Estimates, from a fitted model

# ML-estimated cell parameter c of CoTiN$_2$ (P6$_3$/mmc, No. 194): 8.9 ångströms
Thanks — so AgSn$_2$Ru (P$\bar{3}$m1, No. 164) has an ML-estimated lattice parameter c of 7.0 Å, right?